Estimated by a model fitted to DFT

Formula; Symmetry; Case; Method; Result
polar orthorhombic HfO2; -; Sn_Hf-Zr_Hf complex; ML-estimated HSE06; binding energy of the pair in charge state -2 0.07 eV
SiC; P63mc; 0 state of Re_Si–V_Si pair, 4H; estimated r2SCAN; energy barrier for diffusion (excluding formation) 4.41 eV